Estimates, from a fitted model

Columns: ML-estimated average atomic volume [Å³]; ML-estimated modulus of elasticity [GPa]
Ba1 O20 P4 Y6, 12.7 151
Cs2 Fe3 O4 (space group Fmmm), 18.3 57
Co1 P4 Te2, 20 90
Ca1 S4 Tm2, 23 85
Cu1 P2 Pr3 S2 (space group P-4m2), 23 103
Br1 Pt1 Te2, 26 49.8
Cs2 Nb3 O19 Se1 Ti1, 17.0 52
SrNd2CdO5, 15.2 141
Al9Fe2Sn4HO24, 10.0 248
Fe2 Tb2 Te5, 26 60
Mg1 Pt2 Sb2 Ti1, 19.7 136
O7 P1 Tb3, 12.9 167
As2 H1 Na1 O9 V1 Zn1 (space group P21/c), 11.7 93
Yb2Al9Pt3, 17.0 166
Cs1 Mn1 O9 P3, 15.1 63
Cl1 Ge2 La3 Se8 (space group C2/c), 26 57